Properties predicted by machine learning for known or invented materials (not simulated directly)

When amorphous Ge11Si25Te14Se50 is calculated with ML-r²SCAN+D3 (remark: a learned potential made the glass), the estimated band gap excluding tail states is 1.78 eV. When amorphous As10Te21S69 is calculated with ML-r²SCAN+rVV10 (remark: a learned potential made the glass), the density is 3.27 g/cc.